Estimates for ideal, clean interfaces

Q: What does ML-predicted r2SCAN+rVV10 give for Fm-3m Pd(100) on top of P21/m HfSe3(101) (remark: this method failed a lab check: work of separation)?
A: The ideal work of separation (W_sep) is 2.04 J/m^2.

Q: What does ML-predicted r2SCAN+rVV10 give for Fm-3m PbTe(111) on top of R-3m RbHoS2(10-14)?
A: The ideal work of separation (W_sep) is 0.42 J/m^2.

Task: estimate the ML-predicted r2SCAN+rVV10 result for C2/m Pt3Si(10-1) on top of Pm-3m ZrRh3(100).
Answer: ideal work of separation (W_sep) 4 J/m^2

Q: What does ML-predicted r2SCAN+rVV10 give for Ti(0001) bonded to HfC(110) (rock salt type) (remark: this method has passed no lab check, and failed one on pairs that react)?
A: The separation work is 5.21 J/m^2.

Task: estimate the ML-predicted r2SCAN+rVV10 result for P-4m2 Si3Ge(112) [diamond structure (110)] on F-43m ZnS(100).
Answer: ideal work of separation (W_sep) 1.65 J/m^2

Q: What does ML-predicted r2SCAN+rVV10 give for Fe(110) on NaF(110) (rock salt structure) (remark: this method failed a lab check: a work of adhesion's change between two substrates)?
A: The separation work is 0.81 J/m^2.

Q: What does ML-predicted r2SCAN+rVV10 give for Pnma PtSi(011) on top of Im-3m Nb(110)?
A: The ideal work of separation (W_sep) is 3.75 J/m^2.

Task: estimate the ML-predicted r2SCAN+rVV10 result for P42/mnm Ti2N(210) on top of P6/mmm SrPd5(10-10).
Answer: ideal work of separation (W_sep) 4.77 J/m^2

Task: estimate the ML-predicted r2SCAN+rVV10 result for P63/mmc Os(0001) on Pm-3n Nb3Pt(100).
Answer: ideal work of separation (W_sep) 5.47 J/m^2

Task: estimate the ML-predicted r2SCAN+rVV10 result for Pm-3m LuPd(100) on top of P-3m1 HfS2(0001) (remark: this method failed a lab check: work of separation).
Answer: ideal work of separation (W_sep) 2.11 J/m^2

Q: What does ML-predicted r2SCAN+rVV10 give for Pt(001) bonded to RuB2(210) (ruthenium diboride type) (remark: this method has passed no lab check, and failed one on pairs that react)?
A: The separation work is 4.39 J/m^2.

Task: estimate the ML-predicted r2SCAN+rVV10 result for P63/mmc Ru(10-10) on top of P63/mmc Pt2Si3(10-10).
Answer: ideal work of separation (W_sep) 3.87 J/m^2